Surrogate-model predictions

Within ML-estimated r2SCAN+rVV10, Fm-3m DyH2(110) on Imm2 Cu2GeTe3(010) is found to have a work of separation of 1.29 J/m².

Fm-3m PbS(110) on I4/mmm La2O2Te(103) was studied in ML-estimated r2SCAN+rVV10, where its work of separation equals 0.64 J/m².

Within ML-estimated r2SCAN+rVV10, cubic Ge(110) with a tetragonal PdHg(110) overlayer (remark: this method failed a lab check: work of separation) is found to have a work of separation of 1.75 J/m².

rhombohedral CaCO$_{3}$(0001) with a SiO$_{2}$(101) [I-42d] overlayer was studied in ML-estimated r2SCAN+rVV10, where its work of separation equals 2.21 J/m².

Within ML-estimated r2SCAN+rVV10, cubic MgRh$_{2}$O$_{4}$(110) with a rhombohedral RbTbS$_{2}$(10-14) overlayer is found to have a work of separation of 1.64 J/m².

Within ML-estimated r2SCAN+rVV10, cubic KBr(110) with a cubic Ir(100) overlayer (remark: this method failed a lab check: work of separation) is found to have a work of separation of 0.65 J/m².

Within ML-estimated r2SCAN+rVV10, C15 PrMg$_{2}$(100) with a cubic ScSb(100) overlayer is found to have a work of separation of 1.67 J/m².

Within ML-estimated r2SCAN+rVV10, P63/mmc Ti3AlC2(0001) on Fm-3m Ag(100) is found to have a work of separation of 3.2 J/m².

Within ML-estimated r2SCAN+rVV10, cubic KMnF$_{3}$(111) with an orthorhombic BaAg$_{2}$(011) overlayer (remark: this method failed a lab check: work of separation) is found to have a work of separation of 0.98 J/m².

tetragonal Hf$_{5}$Te$_{4}$(110) with a TaN(10-10) [P-6m2] overlayer was studied in ML-estimated r2SCAN+rVV10, where its work of separation equals 1.54 J/m².

orthorhombic TiGe$_{2}$(001) with a Cu3Au-type PaIr$_{3}$(111) overlayer was studied in ML-estimated r2SCAN+rVV10, where its work of separation equals 3.86 J/m².

Within ML-estimated r2SCAN+rVV10, tetragonal Ba$_{2}$OTe(001) with a tetragonal WSi$_{2}$(001) overlayer (remark: this method failed a lab check: work of separation) is found to have a work of separation of 0.68 J/m².

Within ML-estimated r2SCAN+rVV10, Fd-3m LuRh2(110) on Fm-3m DyH2(110) is found to have a work of separation of 2.74 J/m².

Ti(0001) on BaF2(111) (fluorite structure) was studied in ML-estimated r2SCAN+rVV10 (remark: this method failed a lab check: a work of adhesion's change between two substrates), where its work of separation equals 0.97 J/m².

Within ML-estimated r2SCAN+rVV10, monoclinic TiO(201) with a hexagonal TaB$_{2}$(10-11) overlayer is found to have a work of separation of 2.54 J/m².

I4/mcm Nb5Ge3(211) on Fm-3m Au(111) was studied in ML-estimated r2SCAN+rVV10, where its work of separation equals 2.99 J/m².